Machine-learning estimates, not calculations

HfZrO4 [Pc], Br on O's site next to Y on Hf's site, an ordered alloy by ML-HSE06 -> energy released by the reaction Br_O(+3) + Y_Hf(-1) → Br_O–Y_Hf(+2) 0.7 eV